Estimates, from a fitted model

For each compound: ML-estimated ionization energy [electronvolts]; ML-estimated low-frequency dielectric constant; ML-estimated atomic volume [Å³]; ML-estimated thermal conductivity κ [W m⁻¹ K⁻¹]
Mg0.7Sn1.3N2, 5.69 14.9 13.2 17.0
CuH5CN2Cl3, 6.23 4.85 13.1 1.29
LiRb2As, 2.46 11.4 34 1.18
RbCo2O2, 2.35 10.1 16.2 3.87
Si27.94Ge0.06H26S4N4, 5.49 7.1 15.9 3.56
Sr2TiIrO6, 5.00 25.6 12.1 3.91
Li4Ca2Be(SiN3)2, 3.29 15.2 10.4 4.17
LaO0.0752N0.8648 [Fm-3m], 3.23 86 18.5 3.17
Zn1.2Sn0.8N2, 5.54 13.2 12.8 23.2
AlH5CI3N2, 5.74 4.99 20 1.25
KHoSe2, 5.44 10.9 28 2.80
ZrS1.6Se0.4, 6.78 32.2 23 5.9
HTe, 5.36 10.2 23 2.97
Cd0.3Ca0.7O2S0.24, 6.94 10.4 13.4 1.94
Si2GeS5, 6.51 8.4 24 2.69
NiBaSeF, 4.20 13.0 19.8 2.06
CaGeN2, 5.03 14.6 13.2 13.4
SrBe2P2 [P-3m1], 4.21 13.1 17.4 9.2
ZrS1.49Se0.51, 6.71 30.8 23 6.0
Zn1.1Sn0.9N2, 5.69 12.2 13.2 28.6
Ga0.08B0.92N, 7.07 6.8 8.4 43.9
Rb2LiSb, 2.71 10.8 38 1.14
CuRbSe4, 4.54 11.1 27 0.81
Pb3Ir4Sn2S16, 5.44 20.2 21 2.78
GaH6CCl3O, 7.95 4.43 14.9 1.09
Si2S3, 6.62 7.0 23 5.6
Nb2K5F15, 9.19 7.4 15.2 1.41